# Machine-learning estimates for possibly hypothetical materials

## amorphous Al64Ta36 oxynitride with 14% N
an ML model of a learned potential results
mass per unit volume: 5.2 g/cc

## amorphous Mg0.69Al0.26Ti0.05O1.18
an ML model of a learned potential results
mass per unit volume: 3.0 g/cc

## amorphous AlSiLaOxNy (Al:Si:La = 50:36:14, O:N = 90:10)
an ML model of a learned potential results
mass per unit volume: 3.3 g/cc

## amorphous SiYOxNy (Si:Y = 59:41, O:N = 60:40)
an ML model of a learned potential results
mass per unit volume: 3.9 g/cc

## amorphous Ga0.15Ge0.36Te0.19S0.3
an ML model of a learned potential results
mass per unit volume: 4.4 g/cc

## amorphous Mg0.41Al0.27Ta0.21Te0.11O1.56
an ML model of a learned potential results
mass per unit volume: 4.7 g/cc

## amorphous Si0.22As0.29Sb0.17Te0.22Se0.1
an ML model of a learned potential results
mass per unit volume: 4.7 g/cc

## amorphous Ge17Si14Se47S22
an ML model of a learned potential results
mass per unit volume: 3.1 g/cc

## amorphous Ga0.12Sb0.08Te0.23Se0.57
an ML model of a learned potential results
mass per unit volume: 5.0 g/cc

## amorphous Ge0.14Se0.77S0.09
an ML model of a learned potential results
mass per unit volume: 3.8 g/cc

## amorphous Ge0.11As0.11Se0.12S0.66
an ML model of a learned potential results
mass per unit volume: 2.7 g/cc

## amorphous SiMgSrOxNy (Si:Mg:Sr = 58:22:20, O:N = 90:10)
an ML model of a learned potential results
mass per unit volume: 3.0 g/cc

## amorphous Mg67Si33 oxynitride with 32% N
an ML model of a learned potential results
mass per unit volume: 2.9 g/cc

## amorphous Ga0.23As0.12Sb0.16Te0.2S0.29
an ML model of a learned potential results
mass per unit volume: 4.7 g/cc

## amorphous SrSiAlOxNy (Sr:Si:Al = 48:44:8, O:N = 90:10)
an ML model of a learned potential results
mass per unit volume: 3.6 g/cc

## amorphous Sb0.27Se0.62S0.11
an ML model of a learned potential results
mass per unit volume: 4.8 g/cc

## amorphous Si65Mg27Y8 oxide
an ML model of a learned potential results
mass per unit volume: 2.7 g/cc

## amorphous As24Ge19Ga9Te39Se9
an ML model of a learned potential results
mass per unit volume: 5.1 g/cc

## amorphous Ga0.11Ge0.31Te0.49S0.09
an ML model of a learned potential results
mass per unit volume: 5.1 g/cc

## amorphous Ge58La23Ti11Sc8 oxynitride with 28% N
an ML model of a learned potential results
mass per unit volume: 4.7 g/cc

## amorphous Ge0.44As0.25Te0.23Se0.08
an ML model of a learned potential results
mass per unit volume: 5.1 g/cc

## amorphous Ge0.17Si0.06S0.77
an ML model of a learned potential results
mass per unit volume: 2.1 g/cc

## amorphous Si0.38Mg0.36Ti0.16Ta0.1O1.69
an ML model of a learned potential results
mass per unit volume: 3.5 g/cc

## amorphous Si50La32Y18 oxide
an ML model of a learned potential results
mass per unit volume: 4.3 g/cc

## amorphous Sb58Sr25Y17 oxynitride with 18% N
an ML model of a learned potential results
mass per unit volume: 4.8 g/cc

## amorphous As25Ge14Ga19S42
an ML model of a learned potential results
mass per unit volume: 3.8 g/cc

## amorphous Ga0.13Mg0.09Se0.78
an ML model of a learned potential results
mass per unit volume: 4.2 g/cc

## amorphous Ta0.72Sr0.28O2.08
an ML model of a learned potential results
mass per unit volume: 6.1 g/cc

## amorphous S23Ge6Se71
an ML model of a learned potential results
mass per unit volume: 3.6 g/cc

## amorphous Si0.54Te0.46O2
an ML model of a learned potential results
mass per unit volume: 3.5 g/cc

## amorphous La67Si27Ti6 oxide
an ML model of a learned potential results
mass per unit volume: 5.3 g/cc

## amorphous SiAlOxNy (Si:Al = 90:10, O:N = 78:22)
an ML model of a learned potential results
mass per unit volume: 2.5 g/cc